Estimated by a model fitted to DFT

titanium trialuminide (101)/SmSI(0001) stack; ML-r2SCAN+rVV10 (remark: this method failed a lab check: work of separation); ideal work of separation (W_sep) 0.5 J m⁻²
lithium(110) in contact with tungsten monoboride (110) (α-MoB structure); ML-r2SCAN+rVV10 (remark: this method has passed no lab check, and failed one on pairs that react); separation work 2.47 J m⁻²
cubic tantalum nitride (100)/silica(001) (P4_12_12) stack; ML-r2SCAN+rVV10 (remark: this method failed a lab check: work of separation); ideal work of separation (W_sep) 2.18 J m⁻²
MgPd(110)/magnesium silicon nitride (010) stack; ML-r2SCAN+rVV10 (remark: this method failed a lab check: work of separation); ideal work of separation (W_sep) 1.56 J m⁻²
yttrium dodecaboride (110)/NbRh3(110) stack; ML-r2SCAN+rVV10; ideal work of separation (W_sep) 4.89 J m⁻²
platinum manganese (101)/gold(111) stack; ML-r2SCAN+rVV10; ideal work of separation (W_sep) 2.68 J m⁻²
niobium ditelluride (20-1)/NdHg(111) stack; ML-r2SCAN+rVV10; ideal work of separation (W_sep) 1.46 J m⁻²
CoPt(001)/molybdenum disilicide (001) stack; ML-r2SCAN+rVV10; ideal work of separation (W_sep) 4.4 J m⁻²
MgAu(110)/titanium dioxide (112) (I4_1/amd) stack; ML-r2SCAN+rVV10 (remark: this method failed a lab check: work of separation); ideal work of separation (W_sep) 0.94 J m⁻²
cobalt distannide (100)/CuBSe2(101) stack; ML-r2SCAN+rVV10 (remark: this method failed a lab check: work of separation); ideal work of separation (W_sep) 1.2 J m⁻²
hafnium silicate (100)/ScAlN2(010) [wurtzite (10-10)] stack; ML-r2SCAN+rVV10; ideal work of separation (W_sep) 1.41 J m⁻²
Zr2Ni(110)/magnesium antimonate (101) stack; ML-r2SCAN+rVV10 (remark: this method failed a lab check: work of separation); ideal work of separation (W_sep) 4.81 J m⁻²
dicobalt silicide (100)/TaNi2(112) stack; ML-r2SCAN+rVV10; ideal work of separation (W_sep) 5.37 J m⁻²
I4/mmm Ca2ZnN2(001) on I4/mmm SrO2(001); ML-r2SCAN+rVV10; ideal work of separation (W_sep) 1.23 J m⁻²
Fm-3m Rh(111) on P63mc GaN(10-10); ML-r2SCAN+rVV10 (remark: this method failed a lab check: work of separation); ideal work of separation (W_sep) 2.6 J m⁻²
P63/mmc Cr2AlC(0001) on Cmcm SrSn(010); ML-r2SCAN+rVV10; ideal work of separation (W_sep) 1.82 J m⁻²
thallium bismuth sulfide (10-14)/cubic hafnium oxide (110) stack; ML-r2SCAN+rVV10; ideal work of separation (W_sep) 0.79 J m⁻²
HoHg(100)/Zr5Si3(10-10) stack; ML-r2SCAN+rVV10; ideal work of separation (W_sep) 3.02 J m⁻²
Ca3SnO(110)/cesium chloride (110) stack; ML-r2SCAN+rVV10; ideal work of separation (W_sep) 0.41 J m⁻²
Ti3Se4(10-10)/nickel antimonide (0001) stack; ML-r2SCAN+rVV10; ideal work of separation (W_sep) 2.07 J m⁻²
LaPd3(111)/YCu5(10-10) stack; ML-r2SCAN+rVV10; ideal work of separation (W_sep) 2.61 J m⁻²
KErS2(0001)/RbHoS2(0001) stack; ML-r2SCAN+rVV10; ideal work of separation (W_sep) 1.29 J m⁻²
ScPt(111)/ruthenium aluminide (111) stack; ML-r2SCAN+rVV10; ideal work of separation (W_sep) 4.34 J m⁻²
F-43m BN(100) on P4/nmm LaSF(101); ML-r2SCAN+rVV10; ideal work of separation (W_sep) 1.73 J m⁻²